Estimates for ideal, clean interfaces

Within ML-r²SCAN+rVV10, I41/amd Mo2N(101) on Pbcn MgNb2O6(100) (remark: this method failed a lab check: work of separation) is found to have a work of separation per unit area of 2 J/m^2.
Fd-3m YRh2(100) on P21/c TaON(100) was studied in ML-r²SCAN+rVV10 (remark: this method failed a lab check: work of separation), where its work of separation per unit area equals 2.3 J/m^2.
Within ML-r²SCAN+rVV10, the Ta3N5(110)–Ce(001) interface (remark: this method failed its lab check) is found to have an interface separation energy of 2.5 J/m^2.
Pm-3m ScPt3(111) on P3121 AlPO4(0001) was studied in ML-r²SCAN+rVV10 (remark: this method failed a lab check: work of separation), where its work of separation per unit area equals 1.7 J/m^2.
Within ML-r²SCAN+rVV10, Sn(101) (I41/amd) on an In4Sn3O12(001) (P-1) substrate (remark: this method failed a lab check: work of separation) is found to have a work of separation per unit area of 1.2 J/m^2.
NbTe4(100) (P4/mcc) on a Sr4As2O(001) (I4/mmm) substrate was studied in ML-r²SCAN+rVV10 (remark: this method failed a lab check: work of separation), where its work of separation per unit area equals 0.9 J/m^2.
Within ML-r²SCAN+rVV10, ScAuSn(110) (F-43m) on a Cu3NbS4(110) (P-43m) substrate is found to have a work of separation per unit area of 1.4 J/m^2.
IrO2(110) (P42/mnm) on a KN3(001) (I4/mcm) substrate was studied in ML-r²SCAN+rVV10 (remark: this method failed a lab check: work of separation), where its work of separation per unit area equals 1.5 J/m^2.